Estimated by a model fitted to DFT

Within ML-predicted r²SCAN+rVV10, the HfSiS(001) [P4/nmm]/Ti$_3$AlN(110) [Pm$\bar{3}$m] interface is found to have a work of separation of 2.3 J/m².

Within ML-predicted r²SCAN+rVV10, the MoP(10$\bar{1}$0) [P$\bar{6}$m2]/PtP$_2$(110) [Pa$\bar{3}$] interface (remark: this method failed a lab check: work of separation) is found to have a work of separation of 1.85 J/m².

the SrHg(100) [Pm$\bar{3}$m]/YSi$_2$(10$\bar{1}$1) [P6/mmm] interface was studied in ML-predicted r²SCAN+rVV10, where its work of separation equals 1.49 J/m².

the CuCrO$_2$(1$\bar{1}$02) [R$\bar{3}$m]/ScAlN$_2$(100) [Pmc2$_1$] [wurtzite (11-20)] interface was studied in ML-predicted r²SCAN+rVV10, where its work of separation equals 1.52 J/m².

the Bi$_4$Si$_3$O$_{12}$(100) [I$\bar{4}$3d]/PtS(101) [P4$_2$/mmc] interface was studied in ML-predicted r²SCAN+rVV10, where its work of separation equals 0.5 J/m².

Within ML-predicted r²SCAN+rVV10, I41/amd GdVO4(110) on P63/mmc Sc2O2S(0001) is found to have a work of separation of 1.1 J/m².

Within ML-predicted r²SCAN+rVV10, the CuAu$_3$(110) [Pm$\bar{3}$m]/Zr$_5$Te$_4$(110) [I4/m] interface is found to have a work of separation of 1.58 J/m².

Within ML-predicted r²SCAN+rVV10, the NbGa$_3$(101) [I4/mmm]/Nb$_3$Pt(110) [Pm$\bar{3}$n] interface is found to have a work of separation of 4.23 J/m².

the Fe$_3$Al$_2$Si$_4$(010) [Cmcm]/KI(100) [Fm$\bar{3}$m] interface was studied in ML-predicted r²SCAN+rVV10 (remark: this method failed a lab check: work of separation), where its work of separation equals 0.39 J/m².

Within ML-predicted r²SCAN+rVV10, the HfSiS(001) [P4/nmm]/Co(0001) [P6$_3$/mmc] interface is found to have a work of separation of 1.8 J/m².

P3221 SiO2(10-10) on P-3m1 SrMg2Sb2(0001) was studied in ML-predicted r²SCAN+rVV10, where its work of separation equals 1.93 J/m².

Within ML-predicted r²SCAN+rVV10, the NbB$_2$(11$\bar{2}$0) [P6/mmm]/GaN(0001)A [P6$_3$mc] interface (remark: this method failed a lab check: work of separation) is found to have a work of separation of 3.41 J/m².

the LaZn(110) [Pm$\bar{3}$m]/Pm(0001) [P6$_3$/mmc] interface was studied in ML-predicted r²SCAN+rVV10, where its work of separation equals 2.05 J/m².

the Ti$_3$AlC(111) [Pm$\bar{3}$m]/AlTi$_4$N$_3$(0001) [P6$_3$/mmc] interface was studied in ML-predicted r²SCAN+rVV10, where its work of separation equals 5.8 J/m².

the Nb$_5$Si$_3$(100) [I4/mcm]/K$_2$PdCl$_4$(001) [P4/mmm] interface was studied in ML-predicted r²SCAN+rVV10 (remark: this method failed a lab check: work of separation), where its work of separation equals 1.57 J/m².

Within ML-predicted r²SCAN+rVV10, the ZrB$_2$(0001) [P6/mmm]/Zr(0001) [P6$_3$/mmc] interface is found to have a work of separation of 8.02 J/m².

the YGe$_3$(010) [Cmcm]/ZnTe(100) [F$\bar{4}$3m] interface was studied in ML-predicted r²SCAN+rVV10 (remark: this method failed a lab check: work of separation), where its work of separation equals 1.57 J/m².

Within ML-predicted r²SCAN+rVV10, the LaH$_2$(111) [Fm$\bar{3}$m]/TaSi$_2$(0001) [P6$_4$22] interface is found to have a work of separation of 2.31 J/m².

Within ML-predicted r²SCAN+rVV10, the W(111) [Im$\bar{3}$m]/Sn(101) [I4$_1$/amd] interface is found to have a work of separation of 3.24 J/m².

Within ML-predicted r²SCAN+rVV10, the TiSe(10$\bar{1}$0) [P6$_3$/mmc]/HoN(100) [Fm$\bar{3}$m] interface (remark: this method failed a lab check: work of separation) is found to have a work of separation of 1.18 J/m².

Within ML-predicted r²SCAN+rVV10, the Ag$_2$BaS$_2$(10$\bar{1}$1) [P$\bar{3}$m1]/InP(100) [F$\bar{4}$3m] interface is found to have a work of separation of 0.9 J/m².

Within ML-predicted r²SCAN+rVV10, the tetragonal KAgO(110)/orthorhombic Ag2BaSnSe4(010) interface is found to have a work of separation of 0.34 J/m².

the LaYO$_3$(110) [Pnma]/MgGeP$_2$(100) [I$\bar{4}$2d] interface was studied in ML-predicted r²SCAN+rVV10, where its work of separation equals 1.58 J/m².

Within ML-predicted r²SCAN+rVV10, R3c BiFeO3(11-20) on F-43m GaP(110) is found to have a work of separation of 1.57 J/m².

Within ML-predicted r²SCAN+rVV10, Fm-3m Fe3Al(110) on I-42d SiO2(100) (remark: this method failed a lab check: work of separation) is found to have a work of separation of 2.43 J/m².

Within ML-predicted r²SCAN+rVV10, P63/mmc TaS2(0001) on P63/mmc La(0001) is found to have a work of separation of 2.6 J/m².

Within ML-predicted r²SCAN+rVV10, the PdTe(10$\bar{1}$1) [P6$_3$/mmc]/Ga(001) [Cmce] interface is found to have a work of separation of 1.46 J/m².

Within ML-predicted r²SCAN+rVV10, the HfSi(210) [Pnma]/Ni(110) [Fm$\bar{3}$m] interface is found to have a work of separation of 4.07 J/m².

Within ML-predicted r²SCAN+rVV10, the ZnAl$_2$Te$_4$(100) [I$\bar{4}$]/CdS(110) [F$\bar{4}$3m] interface is found to have a work of separation of 0.19 J/m².

P4/nmm BiOI(001) on I-4 Cu2ZnSnS4(100) was studied in ML-predicted r²SCAN+rVV10, where its work of separation equals 0.18 J/m².

Within ML-predicted r²SCAN+rVV10, I41/amd ScVO4(100) on Fm-3m SrF2(111) is found to have a work of separation of 0.83 J/m².

Within ML-predicted r²SCAN+rVV10, the Ag(111) [Fm$\bar{3}$m]/SrCN$_2$(01$\bar{1}$2) [R$\bar{3}$m] interface (remark: this method failed a lab check: work of separation) is found to have a work of separation of 0.57 J/m².